Surrogate-model predictions for possibly hypothetical materials (not calculations)

We ran ML-r²SCAN on the (11-1) surface of YBiO3 (space group C2/c) and found that its E_vac − E_VBM is 5.3 eV.
We ran ML-r²SCAN on a dilute Ca solute in Cu (space group Fm-3m) and found that its heat of solution ΔH_sol from the pure element is 1.5 eV.